Surrogate-model predictions

ML-predicted r²SCAN+rVV10 predicts that cubic TiIr₃(100) on an orthorhombic YSi(001) substrate has a work of separation of 3.99 J/m².
ML-predicted r²SCAN+rVV10 predicts that α-Ta(110) on a rhombohedral LaCuO₃(011̄2) substrate has a work of separation of 7.68 J/m².
ML-predicted r²SCAN+rVV10 predicts that CsCl-type ThTe(110) on a mullite-type Bi₂Al₄O₉(010) substrate (remark: this method failed a lab check: work of separation) has a work of separation of 1.4 J/m².
ML-predicted r²SCAN+rVV10 gives CoAl(110) on O-ended PdCoO2(0001) (delafossite structure) (remark: this method has passed no lab check, and failed one on pairs that react) a work of separation of 3.84 J/m².
ML-predicted r²SCAN+rVV10 gives CsCl-type TlCl(110) on a tetragonal MgH₂(100) substrate a work of separation of 0.32 J/m².
ML-predicted r²SCAN+rVV10 gives P6/mmm LaCu2(10-11) on P63/mmc AuSn(10-11) a work of separation of 2.2 J/m².
ML-predicted r²SCAN+rVV10 gives rock-salt ThP(100) on an orthorhombic Cu₃Ge(001) substrate a work of separation of 2.16 J/m².
ML-predicted r²SCAN+rVV10 gives cubic Mg₃NF₃(100) on a PbFCl-type NdOCl(001) substrate a work of separation of 0.54 J/m².
ML-predicted r²SCAN+rVV10 predicts that cubic Ar(100) on a rhombohedral CaCN₂(112̄0) substrate has a work of separation of 0.14 J/m².
ML-predicted r²SCAN+rVV10 predicts that tetragonal W₂B(001) on a monoclinic CuAl(001) substrate has a work of separation of 4.57 J/m².
ML-predicted r²SCAN+rVV10 gives hexagonal Mg(101̄1) on a fcc Au(110) substrate a work of separation of 2.79 J/m².
ML-predicted r²SCAN+rVV10 gives hcp Tl(101̄1) on a cubic GeTe(110) substrate (remark: this method failed a lab check: work of separation) a work of separation of 0.63 J/m².
ML-predicted r²SCAN+rVV10 predicts that cubic BaZrO₃(110) on a trigonal SrMg₂Sb₂(0001) substrate has a work of separation of 0.99 J/m².
ML-predicted r²SCAN+rVV10 gives B2 HoRh(110) on a B2 TiRe(100) substrate a work of separation of 3.93 J/m².
ML-predicted r²SCAN+rVV10 gives Pt(001) on Ti-ended Ti2AlN(0001) (211 MAX structure) (remark: this method has passed no lab check, and failed one on pairs that react) a work of separation of 6.66 J/m².
ML-predicted r²SCAN+rVV10 gives cubic Laves phase ScNi₂(110) on an orthorhombic CaZrO₃(001) substrate (remark: this method failed a lab check: work of separation) a work of separation of 2.07 J/m².
ML-predicted r²SCAN+rVV10 gives tetragonal Nb₄N₅(001) on a FeB-type ZrGe(010) substrate a work of separation of 2.26 J/m².
ML-predicted r²SCAN+rVV10 predicts that B1 KI(100) on a hexagonal CdS(101̄0) substrate has a work of separation of 0.3 J/m².
ML-predicted r²SCAN+rVV10 gives hexagonal LaCu₂(0001) on a chalcopyrite AgAlTe₂(101) substrate (remark: this method failed a lab check: work of separation) a work of separation of 1.49 J/m².
ML-predicted r²SCAN+rVV10 predicts that cubic Laves phase PrPt₂(110) on a cubic ZnS(110) substrate (remark: this method failed a lab check: work of separation) has a work of separation of 1.56 J/m².
ML-predicted r²SCAN+rVV10 gives cubic RhSi(100) on a cubic PbTe(110) substrate (remark: this method failed a lab check: work of separation) a work of separation of 1.09 J/m².
ML-predicted r²SCAN+rVV10 predicts that hexagonal ZrNi₃(101̄0) on a TaN(112̄0) (P6̄m2) substrate has a work of separation of 4.57 J/m².
ML-predicted r²SCAN+rVV10 gives Pnma FeB(001) on Cmcm BaPd(010) a work of separation of 1.29 J/m².
ML-predicted r²SCAN+rVV10 gives Pm-3m ScPt3(111) on Fd-3m LaMg2(111) a work of separation of 3.3 J/m².
ML-predicted r²SCAN+rVV10 predicts that cubic CaTe(100) on a cubic Rb₂PtCl₆(100) substrate has a work of separation of 0.19 J/m².
ML-predicted r²SCAN+rVV10 predicts that hexagonal Mg(101̄1) on a tetragonal AgInSe₂(103) substrate (remark: this method failed a lab check: work of separation) has a work of separation of 1.37 J/m².
ML-predicted r²SCAN+rVV10 predicts that trigonal PtSe₂(0001) on a thortveitite-type Lu₂Si₂O₇(110) substrate (remark: this method failed a lab check: work of separation) has a work of separation of 0.41 J/m².
ML-predicted r²SCAN+rVV10 predicts that the interface between Ag(001) and K-terminated KMgF₃(001) (remark: this method failed a lab check: a work of adhesion's change between two substrates) has a work of separation of 0.3 J/m².
ML-predicted r²SCAN+rVV10 predicts that cubic ThN(100) on an α-Cr₂O₃(0001) substrate (remark: this method failed a lab check: work of separation) has a work of separation of 3.61 J/m².
ML-predicted r²SCAN+rVV10 predicts that tetragonal Ta₂Se(001) on a cubic VN(100) substrate has a work of separation of 0.78 J/m².
ML-predicted r²SCAN+rVV10 predicts that Pm-3n V3Sb(110) on P-4m2 InGaAs2(100) [zincblende (110)] (remark: this method failed a lab check: work of separation) has a work of separation of 3.65 J/m².
ML-predicted r²SCAN+rVV10 gives δ-ZnCl₂(010) on a tetragonal BiOBr(001) substrate a work of separation of 0.19 J/m².